These calculated values have been blurred a little, so none is exact

compound & symmetry & case & functional & result \\
\hline
4H-SiC & - & nearest-neighbor pair of Si replacing a C atom and S replacing a C atom & approximate HSE06 & +2/+1 thermodynamic level (from VBM) 3.03 eV \\
o-HfO2 & Pca21 & single Ta atom replacing Hf paired with an interstitial H atom at nearest-neighbour distance & approximate HSE06 & thermodynamic charge transition level (0/-1) from the valence band 4.55 eV \\
monoclinic Ga2O3 & - & C on O's site next to Si on Ga's site & approximate HSE06 & E(0/-1) − E_VBM 3.84 eV \\